Estimates, from a fitted model

For each compound: ML-estimated Debye temperature [K]; ML-estimated formation enthalpy [eV/atom]; ML-estimated thermal conductivity [W m⁻¹ K⁻¹]
cubic Se$_3$SiFeNi [Pm$\bar{3}$m, cubic]: 251 -0.44 1.85
LuCu0.7Ag0.3As2: 236 -0.77 13.8
CaTeP: 253 -1.14 1.83
Ti5Sn2B: 401 -0.57 5.8
MnGe$_4$: 381 -0.03 11.0
ScHPd: 318 -0.77 25.4
LaAu$_4$: 153 -0.54 29.4
Ti$_5$V$_5$Sb$_6$Rh$_6$: 295 -0.63 5.9
HfNbVCrP: 391 -0.66 5.7
Ce$_{11}$Zn$_6$Sb$_{12}$: 215 -0.99 1.12
Y$_2$Re$_2$Fe$_2$C: 298 -0.28 3.31
LiSnF$_3$: 264 -2.67 1.79
CuZn$_2$AlS$_4$: 360 -1.05 4.25
Ca$_{0.44}$Sr$_{0.56}$Pd$_3$P: 225 -0.85 14.7
tetragonal Ti$_5$Br$_3$ [P4/mmm, tetragonal]: 270 -0.88 3.47
LaNiSi$_3$: 441 -0.69 25.6